Estimated by a model fitted to DFT

1. cadmium(0001)/indium tantalate (−111) interface: estimated r2SCAN+rVV10 (remark: this method failed a lab check: a work of adhesion's change between two substrates) work of interfacial separation per unit area 0.59 J/m2
2. R-3m RbSmS2(0001) on P63/mmc SrIn2P2(0001): estimated r2SCAN+rVV10 interface separation energy 0.36 J/m2